Estimates from a network trained on simulations for real and hypothetical materials (not first-principles results)

Q: What does an ML model of a learned potential give for amorphous Sr₀.₄₉Al₀.₄Si₀.₁₁Ox?
A: The volumetric mass density is 3.7 g/cc.

Q: What does ML-DD-RSH-CAM give for a Pd-for-Zn substitution in zinc germanium nitride (ZnGeN₂) (space group Pna2₁) (remark: further charges may be stable)?
A: The acceptor ionization energy (0/-) is 2.8 eV.

Q: What does ML-r2SCAN+D4 give for Br₆Cl₆HfMo₆S₁₄ (space group R3̄m)?
A: The heat of formation is -1.0 eV per atom.

Q: What does ML-r2SCAN+U give for AlO₈Sr₄V (space group C2/m)?
A: The m_h is 2.7 m_e.